# Surrogate-model predictions for known or invented materials

IrAlSr2O6 (#12)
functional: ML-r2SCAN
volume: 11.6 Å³ per atom

AlZnGeAs3 (#82)
functional: ML-r2SCAN+rVV10
volume: 22.4 Å³ per atom

LaTi2Te3 (#53)
functional: ML-r2SCAN
volume: 26.6 Å³ per atom

Pd2TiIn (I-42m)
functional: ML-r2SCAN
volume: 16.7 Å³ per atom

Sc6GeTe9I2 (#164)
functional: ML-r2SCAN+rVV10
volume: 31.0 Å³ per atom

AsCl2F (Pnma)
functional: ML-r2SCAN+rVV10
volume: 24.1 Å³ per atom

Ga6IrSr (#12)
functional: ML-r2SCAN
volume: 19.7 Å³ per atom

V2Li3BAsN6 (#189)
functional: ML-r2SCAN
volume: 9.57 Å³ per atom